| Crystal | Space group | Case | Functional | Result |
|---|---|---|---|---|
| Si3N | P-4m2, tetragonal | vacancy-mediated Si self-diffusion, path: the easiest | ML-r²SCAN on a learned potential's paths | Em 0.96 eV |
| Si3In2Ga4 | Fmmm, orthorhombic | - | ML-r²SCAN | ωp 7.29 eV |